Surrogate-model predictions

Within estimated r2SCAN, Cd migration by the vacancy mechanism in GaAs (space group F-43m) (zinc-blende, on Ga's site, paired with a vacancy of Ga, charge -4) is found to have an energy barrier for diffusion (excluding formation) of 2.07 eV.